Compound & Symmetry & Method & Effective mass of holes [m₀] \\
\hline
Ni$_2$Li$_3$SbO$_6$ & No. 12 & ML-r2SCAN+U & 4.2 \\
IrAl$_4$ScSe$_7$S$_2$ & No. 14 & ML-r2SCAN+rVV10 & 1.98 \\
Mg3ZnO4 & C2/m & ML-r2SCAN & 1.80 \\
Y$_{14}$H$_3$O$_{14}$F$_{11}$ & No. 146 & ML-r2SCAN & 8.8 \\
MgSb$_2$Te$_4$ & No. 166 & ML-r2SCAN & 0.38 \\
Si$_{18}$H$_{14}$N$_4$O$_6$Zn & No. 2 & ML-r2SCAN+rVV10 & 2.72 \\
Si2SbAsO7 & Cc & ML-r2SCAN & 4.0 \\
barium oxide chloride & No. 186 & ML-r2SCAN+rVV10 & 12.8 \\
NbSc$_2$BiO$_8$ & No. 65 & ML-r2SCAN+rVV10 & 1.89 \\
Bi$_2$Pb$_2$S$_5$ & No. 164 & ML-r2SCAN+rVV10 & 0.58 \\
C$_{14}$H$_{19}$NO$_4$S & No. 4 & ML-r2SCAN+rVV10 & 12.2 \\
dialuminium titanium pentaoxide & No. 63 & ML-r2SCAN & 1.47 \\